Estimates, from a fitted model

For each compound: ML-estimated Debye temperature Θ_D [kelvin]; ML-estimated melting point T_m [kelvin]; ML-estimated formation enthalpy [eV/atom]; ML-estimated mean atomic volume [Å³]
CoMn2Ni: 427 1500 -0.18 12.41
WB1.84Si0.16: 600 2600 -0.34 9.22
CoF3Tl: 306 1100 -2.1 14.18
Se2TlV: 173 1200 -0.68 22.9
AuN2Pr: 278 1500 -0.65 15.67
Ca2Y3: 221 1200 -0.05 37.0
Ge0.29Ga0.71: 290 460 -0.03 19.82
Sn0.94Au1.24B0.7Ag0.12: 188 880 -0.01 17.80
Ca4O11Rb5Rh3Tl3: 237 1300 -1.7 18.71
BNb2Si2Sm: 476 2300 -0.77 16.32
NNi3Pt: 317 1400 -0.06 10.84
CePtAs: 232 1700 -1.3 21.6
AlHfSn2: 264 1400 -0.35 21.2
In2Sb: 135 500 -0.05 27.0
Pt2SnTi: 189 1800 -0.77 16.49
PdSi2H30C12: 273 310 -0.09 9.57
LaCu2GeP (I4/mmm): 330 1500 -0.70 17.57
PPdY: 323 1900 -1.4 18.02
Sn0.95Zr0.05N0.97O0.01: 357 1300 -0.05 15.92
HgO4SnTl2: 169 960 -1.0 18.13
CaOs4As3: 271 1800 -0.22 16.70
YCd3.8Ca0.2B3O10: 388 1500 -2.3 11.94
BiBr7Se: 116 490 -0.42 33.7
MgCoP: 506 1500 -0.65 13.57